A fitted model's guesses for known or invented materials (not simulated directly):

At the ML-r²SCAN level, Rb$_{3}$AlO$_{3}$ [Pbam] shows an electron mass (along c) of 0.45 m_e.
According to ML-r²SCAN, Pa$_{2}$Pd$_{3}$Se$_{8}$ [Pbam] has an electron mass (along c) of 0.56 m_e.
At the ML-r²SCAN level, AlRbTe2O8 [I-4] shows an electron mass (along c) of 0.71 m_e.
At the ML-r²SCAN+U level, K9Ca2Mg6ZnF27 [Cc] shows an electron mass (along c) of 0.60 m_e.
According to ML-r²SCAN, MgZnCl$_{4}$ [I4$_{1}$cd] has an electron mass (along c) of 0.48 m_e.
At the ML-r²SCAN level, K2CaZnF6 [P4/mmm] shows an electron mass (along c) of 0.58 m_e.
According to ML-r²SCAN, AgWO$_{3}$ [R-3] has an electron mass (along c) of 3.4 m_e.
At the ML-r²SCAN level, LaAg$_{2}$InO$_{4}$ [P-3m1] shows an electron mass (along c) of 0.41 m_e.
According to ML-r²SCAN, Ba$_{2}$MoO$_{3}$F$_{4}$ [Cc] has an electron mass (along c) of 1.97 m_e.
At the ML-r²SCAN level, Y$_{3}$O$_{4}$At [P4/mmm] shows an electron mass (along c) of 0.92 m_e.
At the ML-r²SCAN+rVV10 level, Ba4As2S [P21/m] shows an electron mass (along c) of 0.31 m_e.
According to ML-r²SCAN, CaB$_{2}$C$_{2}$ [I4/mcm] has an electron mass (along c) of 0.77 m_e.
At the ML-r²SCAN+rVV10 level, GaCaAsSe [P3m1] shows an electron mass (along c) of 0.178 m_e.
According to ML-r²SCAN+U, La$_{2}$Mn$_{2}$O$_{5}$ [Ima2] has an electron mass (along c) of 0.57 m_e.
At the ML-r²SCAN+rVV10 level, RbNaZn2P2 [P-1] shows an electron mass (along c) of 0.41 m_e.
At the ML-r²SCAN+U+rVV10 level, Cs2MnBr3Cl [Ama2] shows an electron mass (along c) of 0.52 m_e.